Machine-learning estimates for known or invented materials.

crystal, symmetry, system, functional, remark, result
FeAu4Pt, Cmm2, -, ML-r²SCAN, "probably metallic, and in good metals electrons carry most of the heat", minimal lattice thermal conductivity (k_min) 0.53 W/mK
La2Hf2ZnGa4Ni15, I4mm, -, ML-GGA-PBEsol, -, total density of states (TDOS) at E_F 0.52 per eV per atom
SrSb2O5, Pmmn, "(021) slab, from the bulk band edges", ML-r2SCAN+U, -, EA 3.4 eV
RaTiO3, P-31m, -, ML-r²SCAN, -, mean longitudinal optical phonon energy 66 meV
NbV5C3, C2/m, -, ML-r²SCAN, -, solar absorptivity of the opaque material 43 %
OsFe4In, F-43m, -, ML-r²SCAN, -, Im ε_inter at ħω = 0.5 eV 66
TmAgSn, P6_3mc, -, ML-r²SCAN, -, reflectivity for light of wavelength 450 nm 50 %
Ru2Si4Pd, R-3m, -, ML-r²SCAN, -, elastic constant C33 326 GPa
Pt2Cu3, R-3m, -, ML-r²SCAN, -, reflectivity for light of wavelength 450 nm 60 %
Hf9Pd4Au, P4/mmm, -, ML-r²SCAN, -, atomic volume 19 Å³ per atom
a-In13As23Sb10S54 (at.%), -, -, ML-r2SCAN+rVV10, a learned potential made the glass, ⟨CN⟩ 3
CuC3B3H4Cl, P-1, -, ML-r2SCAN and r2SCAN+rVV10, -, highest infrared-active longitudinal optical mode frequency 2943 cm^-1